Estimates, from a fitted model

For each compound: ML-estimated highest phonon frequency [meV]; ML-estimated thermal conductivity λ [W/(m K)]; ML-estimated formation enthalpy [eV/atom]
YbCoAsO (P4/nmm) 60.8 5.0 -1.73
CsTeBr3 25.5 0.35 -1.11
SbTeBiS2 32.2 0.68 -0.27
HoTa$_{0.04}$Ge$_{2}$Ru$_{1.96}$ 36.8 17 -0.67
K3Nb4O11 100.0 2.8 -2.78
Ba$_{2}$O$_{6}$PdTi 84.8 3.2 -2.56
LiNd$_{4}$AuO$_{8}$ 80.6 1.6 -2.98
Ba2NaClO6 104 1.9 -1.80
KONa 38.9 2.7 -1.36
Ce$_{1.84}$Bi$_{0.16}$SO$_{2}$ 54.0 2.8 -3.34
MnAg$_{2}$GeS$_{4}$ 49.0 0.64 -0.51
La$_{3}$Sn$_{2}$Te$_{3}$Br$_{7}$ 20.8 0.51 -1.62
NaMoN$_{2}$ 95.4 16 -0.60
Tl$_{2}$CoW$_{2}$O$_{8}$ 115 1.2 -1.78
YW$_{6}$ 33.3 32 0.07
BiTeF 28.2 1.1 -1.13
CuH$_{4}$Co$_{2}$(ClO$_{2}$)$_{2}$ (P4mm) 332 3.1 -1.12
Rb3AsO4 101 1.3 -1.96
Na$_{3}$AlBr$_{6}$ 42.0 0.55 -1.72
ZnWPb$_{2}$O$_{6}$ (P2$_{1}$/c) 99.9 1.5 -1.76
Li$_{2}$Co(MoS$_{4}$)$_{2}$ (P$\bar{1}$) 63.2 2.0 -0.81
Mn$_{3}$As 35.0 5.0 -0.24
CuC$_{6}$ 220 65 0.33
RbSm4Y3O11 80.7 1.7 -3.68